Estimated by a model fitted to DFT

Q: What does ML-estimated r²SCAN+rVV10 give for tetragonal RbAgO (110) on a rhombohedral bismuth telluride (0001) substrate?
A: The interface separation energy is 0.33 J/m^2.

Q: What does ML-estimated r²SCAN+rVV10 give for the TaN-terminated ditantalum nitride (112̄1)–osmium (0001) interface (remark: this method has passed no lab check, and failed one on pairs that react)?
A: The work of interfacial separation per unit area is 5.16 J/m^2.

Task: estimate the ML-estimated r²SCAN+rVV10 result for P-6m2 MoP(10-10) on P6/mmm YCu5(10-10).
Answer: interface separation energy 3.34 J/m^2

Q: What does ML-estimated r²SCAN+rVV10 give for cubic TbHg (110) on a cubic Sc₄C₃ (110) substrate (remark: this method failed a lab check: work of separation)?
A: The interface separation energy is 2.52 J/m^2.

Q: What does ML-estimated r²SCAN+rVV10 give for cubic SrTl (110) on a hexagonal Ti₂AlC (0001) substrate?
A: The interface separation energy is 2.31 J/m^2.

Task: estimate the ML-estimated r²SCAN+rVV10 result for tetragonal dimolybdenum boride (101) on an α-Ga (100) substrate.
Answer: interface separation energy 3.38 J/m^2

Task: estimate the ML-estimated r²SCAN+rVV10 result for hexagonal titanium (0001) on a cubic lead titanate (100) substrate (remark: this method failed a lab check: work of separation).
Answer: interface separation energy 3.52 J/m^2

Q: What does ML-estimated r²SCAN+rVV10 give for face-centered cubic gold (100) on a CrSi2-type niobium digermanide (0001) substrate?
A: The interface separation energy is 2.56 J/m^2.

Q: What does ML-estimated r²SCAN+rVV10 give for P21 HfZrO4(001) [ferroelectric hafnia (100)] on Cmcm CaSO4(010)?
A: The interface separation energy is 0.74 J/m^2.

Task: estimate the ML-estimated r²SCAN+rVV10 result for the Sr-terminated strontium molybdate(IV) (001)–CuAu (101) interface (remark: this method has passed no lab check, and failed one on pairs that react).
Answer: work of interfacial separation per unit area 1.35 J/m^2

Q: What does ML-estimated r²SCAN+rVV10 give for P63/mmc Re(10-10) on Cmcm CaSO4(001) (remark: this method failed a lab check: work of separation)?
A: The interface separation energy is 0.65 J/m^2.

Task: estimate the ML-estimated r²SCAN+rVV10 result for Cmcm Nb2B3(111) on Fm-3m TaC(100).
Answer: interface separation energy 2.86 J/m^2